These calculated values have been blurred a little, so none is exact

Formula & Symmetry & Case & Method & Remark & Result \\
\hline
polar orthorhombic HfO$_{2}$ & Pca2$_{1}$, No. 29 & defect pair of substitutional F on the O site and substitutional Mg on the Hf site ($\mathrm{F_{O}}$–$\mathrm{Mg_{Hf}}$) & approximate DFT-HSE06 & the host may rearrange around F_O–Mg_Hf(+2); a lower state of F_O–Mg_Hf(+2) may be missing; the host may rearrange around F_O–Mg_Hf(+1) & transition level below conduction band (+2/+1) 5.29 eV \\
Si & - & Ag at a substitutional site ($\mathrm{Ag_{Si}}$) & approximate DFT-HSE06 & - & transition level below conduction band (+1/0) 0.72 eV \\
monoclinic InGaZnO$_{4}$ & P2/m, No. 10 & defect pair of substitutional Mg on the Zn site and substitutional N on the O site ($\mathrm{Mg_{Zn}}$–$\mathrm{N_{O}}$), ordered alloy phase & approximate DFT-HSE06 & Mg_Zn–N_O(+4) has rearranged away from the named sites; Mg_Zn–N_O(+4) may not be converged & transition level below conduction band (+4/0) 2.25 eV \\
bixbyite In$_{2}$O$_{3}$ & Ia$\bar{3}$, No. 206 & defect pair of substitutional Ga on the In site and substitutional Mo on the In site ($\mathrm{Ga_{In}}$–$\mathrm{Mo_{In}}$) & approximate DFT-HSE06 & - & transition level below conduction band (+3/+2) 0.86 eV \\
4H-SiC & P6$_{3}$mc, No. 186 & defect pair of substitutional Ti on the Si site and the Si vacancy ($\mathrm{Ti_{Si}}$–$\mathrm{V_{Si}}$) & approximate DFT-HSE06 & Ti_Si–v_Si can rearrange into a lower defect & transition level above valence band (-2/-3) 2.99 eV \\
alpha-Al$_{2}$O$_{3}$ & R$\bar{3}$c, No. 167 & defect pair of substitutional F on the O site and the O vacancy ($\mathrm{F_{O}}$–$\mathrm{V_{O}}$) & approximate DFT-HSE06 & - & transition level above valence band (+1/0) 6.32 eV \\
wurtzite BeO & P63mc & B on Be's site next to F on O's site & approximate DFT-HSE06 & B_Be–F_O can rearrange into a lower defect & transition level above valence band (+1/0) 5.67 eV \\
wurtzite ZnO & P63mc & F on O's site next to N on O's site & approximate DFT-HSE06 & F_O–N_O(+5) has rearranged away from the named sites; F_O–N_O(+5) may not be converged & transition level below conduction band (+5/+1) 2.57 eV \\
Y2O3 & Ia-3 & Pd migration by the interstitial mechanism, bixbyite, charge +2, unpaired electrons: 2 & approximate DFT-r2SCAN & If the spin changes on the way, to 0 unpaired electrons, the barrier in r2SCAN could be as low as 1.27 eV; If the spin changes on the way, to 0 unpaired electrons, the barrier in HSE06 could be as low as 1.28 eV & migration barrier (in all three dimensions) 1.95 eV \\
rutile GeO2 & P42/mnm & F on O's site next to N on O's site & approximate DFT-HSE06 & - & binding energy (positive if they attract) (F_O(+1) + N_O(-1) → F_O–N_O(0)) 0.51 eV \\
zinc-blende CdTe & F-43m & In on Cd's site next to a vacancy of Te & approximate DFT-HSE06 & - & binding energy (positive if they attract) (In_Cd(+1) + v_Te(+2) → In_Cd–v_Te(+3)) -1.01 eV \\
hafnon (HfSiO$_{4}$) & - & substitutional P on the Si site ($\mathrm{P_{Si}}$) & approximate DFT-HSE06 & - & transition level above valence band (+1/-1) 5.86 eV \\
α-quartz SiO2 & P3221 & B on Si's site next to interstitial H & approximate DFT-HSE06 & - & binding energy (positive if they attract) (between neutral defects) 5.29 eV \\
InP & - & defect pair of substitutional N on the P site and substitutional Si on the In site ($\mathrm{N_{P}}$–$\mathrm{Si_{In}}$) & approximate DFT-HSE06 & - & binding energy (positive if they attract) (N_P(0) + Si_In(+1) → N_P–Si_In(+1)) 0.15 eV \\
GaN & - & defect pair of the Ga vacancy and an interstitial H atom ($\mathrm{V_{Ga}}$–$\mathrm{H_{i}}$) & approximate DFT-HSE06 & - & binding energy (positive if they attract) (v_Ga(0) + H_i(+1) → v_Ga–H_i(+1)) 2.59 eV \\
baddeleyite (ZrO$_{2}$) & - & defect pair of substitutional Nb on the Zr site and the O vacancy ($\mathrm{Nb_{Zr}}$–$\mathrm{V_{O}}$) & approximate DFT-HSE06 & - & transition level above valence band (+2/+1) 3.84 eV \\